- monoclinic Na3Ba3GaAs4 in P2: ML-DFT (r2SCAN) predicted bandgap 1.13 eV
- orthorhombic Sr3SiCl2 in Fddd, (010) surface plane: ML-r2SCAN+rVV10 IP 2.56 eV